Values estimated by a neural network:

[ML-r²SCAN+rVV10] Bi2SiO5(100) deposited on Mn3Ga(001), coincidence cell 2 (remark: this method failed a lab check): work of separation = 3.16 J/m²
[ML-r²SCAN+rVV10] LaRh(010) deposited on La2O2Te(103) (remark: this method failed a lab check): work of separation = 1.00 J/m²
[ML-r²SCAN+rVV10] TlSbTe2(10-14) deposited on PbS(110), coincidence cell 2 (remark: this method failed a lab check): work of separation = 0.54 J/m²
[ML-r²SCAN+rVV10] CdZnTe2(001) [zincblende (100)] deposited on AlGaN2(100) [wurtzite (11-20)] (remark: this method failed a lab check): work of separation = 0.90 J/m²